# Estimates from a network trained on simulations for real and hypothetical materials (not simulated directly)

crystal; symmetry; theory; static dielectric constant
Mg2Sc2Ge2Se7; C2/c; ML-r2SCAN and r2SCAN+rVV10; 47.6
RbNdGeSe4; P21; ML-r2SCAN and r2SCAN+rVV10; 9.9
Ba3Ti2O7; P63mc; ML-r2SCAN; 39.7
SrNbTlGeO6; R-3; ML-r2SCAN and r2SCAN+rVV10; 25.5
Sr2ZnO3; I213; ML-PBE0; 13.0
ZnH2C4O4; C2/c; ML-r2SCAN; 4.39
Cs2Al2Si3S10; Fdd2; ML-r2SCAN; 6.7
SrHf2O5; P21/c; ML-r2SCAN; 19.3
Ga2SnO4; Ama2; ML-r2SCAN; 14.8
CoNiGeMoO6; Pnma; ML-r2SCAN and HSE06; 10.9
Ca2ZrGaO5; Ima2; ML-r2SCAN+U and HSE06; 19.4
PbGa4O7; Pmn21; ML-r2SCAN; 12.0
In2TeS4; I4/m; ML-r2SCAN and r2SCAN+rVV10; 17.3
Cs5LiGePb5; Pnn2; ML-r2SCAN; 13.4
MgCa2Sb2; P-3m1; ML-r2SCAN and r2SCAN+rVV10; 17.5
Zn(HSeO3)2; P21/c; ML-r2SCAN+U, with HSE06's ε∞; 6.7
RbSm2AgS4; Cmcm; ML-r2SCAN; 14.6
NaTl2Al3F12; R-3m; ML-r2SCAN; 11.8
BaSr2Y2Cu2PdO10; Cm; ML-r2SCAN+U, with HSE06's ε∞; 17.3
BaAl7GaS13; P4/nbm; ML-r2SCAN and r2SCAN+rVV10; 8.3
CdBa3S4; P-43m; ML-r2SCAN; 9.7
Sc2Cr3Cu4Ge6O17; P21/c; ML-r2SCAN+U, with HSE06's ε∞; 10.6
YScGa2Te4; F222; ML-HSEsol; 36.6
Zr5Ti2In2AgSN11; Pnnm; ML-r2SCAN; 78